# Predictions of a model fitted to DFT for possibly hypothetical materials (not simulated directly)

## KSrPO₄ in Pnma, at 300 K
ML-r2SCAN results
isotopically pure lattice thermal conductivity: 1.48 W/(m K)

## Ag₃(PO₃)₂(P₃) in Cmc2₁, Ag diffusion via vacancies, ion charge: 1, path: the easiest
ML-HSE06 on a learned potential's paths results
migration barrier: 0.35 eV

## Ni₃VO₅ in P-1, O diffusion via vacancies, ion charge: -2, path: the easiest
ML-HSE06 on a learned potential's paths results
migration barrier: 0.92 eV

## Pd₃Ir₂₁Al₂Au₁₀ in C2/m
ML-r2SCAN results
shear modulus: 83 GPa